Properties predicted by machine learning (not calculations):

[ML-r²SCAN] TaNi2 (Cmcm): bulk resistivity at room temperature = 22.1 μΩ cm
[ML-r²SCAN] Lu3 Pd4 Pt2 Sc1 (No. 159): bulk resistivity at room temperature = 19.4 μΩ cm
[ML-GGA-PBEsol] Ru6 Si5 Ti1 (No. 65): bulk resistivity at room temperature = 13.0 μΩ cm
[ML-r²SCAN] In2 N1 O1 Y6 (No. 225): bulk resistivity at room temperature = 31.8 μΩ cm
[ML-r²SCAN] Cd1 Hg1 Se2 (No. 160): bulk resistivity at room temperature = 59 μΩ cm
[ML-GGA-PBEsol] Eu3Cu4Ag21 (C2/m): bulk resistivity at room temperature = 10.4 μΩ cm
[ML-r²SCAN] Sn6 Sr1 (No. 166): bulk resistivity at room temperature = 41.0 μΩ cm
[ML-r²SCAN] As1 Ni10 Pd3 Te28 (No. 10): bulk resistivity at room temperature = 50 μΩ cm
[ML-r²SCAN] Y3AgS (Pnma): bulk resistivity at room temperature = 103 μΩ cm
[ML-GGA-PBEsol] Ga2 In3 Pt14 Sn21 (No. 119): bulk resistivity at room temperature = 34.5 μΩ cm
[ML-GGA-PBEsol] Pd3 Sr1 (No. 166): bulk resistivity at room temperature = 53 μΩ cm
[ML-r²SCAN] Y3MnIr4Pd (P21/m): bulk resistivity at room temperature = 74 μΩ cm
[ML-GGA-PBEsol] Fe2 Si2 Sm1 (No. 139): bulk resistivity at room temperature = 20.5 μΩ cm
[ML-PBEsol + spin-orbit coupling] PdS2 (P-3m1): bulk resistivity at room temperature = 34.0 μΩ cm
[ML-r²SCAN] Cu3 Ga3 Ir1 (No. 164): bulk resistivity at room temperature = 15.1 μΩ cm
[ML-PBEsol + spin-orbit coupling] Sc3BeTlNi2B (Pm-3m): bulk resistivity at room temperature = 52 μΩ cm
[ML-r²SCAN] NiTe (R-3m): bulk resistivity at room temperature = 20.2 μΩ cm
[ML-r²SCAN] H2 La1 (No. 139): bulk resistivity at room temperature = 23.1 μΩ cm
[ML-r²SCAN] Al1 Mn1 Ti1 (No. 38): bulk resistivity at room temperature = 108 μΩ cm
[ML-r²SCAN] Au5 Ga1 Pd4 (No. 12): bulk resistivity at room temperature = 6.4 μΩ cm
[ML-GGA-PBEsol] Pd5 S2 Se2 (No. 195): bulk resistivity at room temperature = 82 μΩ cm
[ML-r²SCAN] Ge3 Hf4 Se4 Sn1 (No. 111): bulk resistivity at room temperature = 20.8 μΩ cm
[ML-r²SCAN] Cu3 Pt2 (No. 71): bulk resistivity at room temperature = 4.16 μΩ cm
[ML-GGA-PBEsol] Au1 Fe1 (No. 123): bulk resistivity at room temperature = 5.9 μΩ cm
[ML-GGA-PBEsol] As3 Cr2 Ni1 Pd1 (No. 141): bulk resistivity at room temperature = 52 μΩ cm
[ML-GGA-PBEsol] Po1 Yb1 (No. 225): bulk resistivity at room temperature = 30.5 μΩ cm
[ML-r²SCAN] ZrAgSn2 (P4/nmm): bulk resistivity at room temperature = 30.9 μΩ cm
[ML-GGA-PBEsol] Ni3Pd7 (C2/m): bulk resistivity at room temperature = 5.9 μΩ cm
[ML-r²SCAN] S1 Sn2 Sr2 Y2 (No. 139): bulk resistivity at room temperature = 85 μΩ cm
[ML-r²SCAN] Ga5Si3 (P63/mcm): bulk resistivity at room temperature = 26.5 μΩ cm
[ML-r²SCAN] Al1 Ni1 Zn1 (No. 216): bulk resistivity at room temperature = 5.5 μΩ cm
[ML-PBEsol + spin-orbit coupling] ZrGeBi (P4/nmm): bulk resistivity at room temperature = 23.1 μΩ cm